1. Pa8Cu7Se15 (space group Pm): ML-DFT (r2SCAN) formation energy from the elements -1.12 eV atom⁻¹
2. A15 Nb, Ru at infinite dilution: ML-DFT (r2SCAN) solution energy referenced to the solute's elemental chemical potential -1.08 eV
3. Ba2Rh2SeS3O16 (space group P2221): ML-DFT (r2SCAN) optical dielectric constant 3.53
4. junction between InAs and Al$_{0.9375}$Ga$_{0.0625}$As$_{0.3125}$Sb$_{0.6875}$, (110) orientation, at the in-plane lattice constant of InP: ML-HSE06 with spin–orbit coupling (remark: this method failed a lab check) CBM of Al$_{0.9375}$Ga$_{0.0625}$As$_{0.3125}$Sb$_{0.6875}$ relative to InAs 0.89 eV
5. Dy3PbN (space group Pm-3m), (310) surface: ML-DFT (r2SCAN) workfunction 3.00 eV
6. orthorhombic Ba$_{5}$Se$_{4}$S (space group Immm, No. 71), Fe incorporated on the Ba sublattice, at the chemical potential limit most favorable to the defect: ML-r2SCAN+rVV10 with HSE06 band edges (remark: further charges may be stable) formation energy (E$_{F}$ = E$_{g}$/2) 1.86 eV
7. tetragonal Cu$_{4}$Nb$_{2}$Hf$_{5}$Sb$_{5}$ (space group P4/mmm, No. 123): ML-DFT (r2SCAN) estimated band gap E$_{g}$ 0.00 eV
8. amorphous Si$_{0.62}$Al$_{0.2}$Y$_{0.18}$O$_{x}$: ML-hybrid DFT (HSE06) (remark: a learned potential made the glass) estimated band gap including tail states 5.83 eV
9. amorphous Si51Al30La12Sr7 oxide: ML-DFT (r2SCAN) (remark: a learned potential made the glass) DC dielectric constant 7.8
10. tetragonal Ga$_{7}$ZnCa$_{2}$ (space group P4mm, No. 99): ML-DFT (PBEsol) ρ(300 K) 18.4 micro-ohm cm
11. tetragonal Rh$_{2}$CuZnScMg$_{5}$ (space group P4/mcc, No. 124): ML-DFT (r2SCAN) ħω_p 5.00 eV
12. PbSnO3 (space group Pbam): ML-hybrid DFT (HSE06) (remark: without LO-TO splitting) highest Γ-point phonon frequency 730 cm-1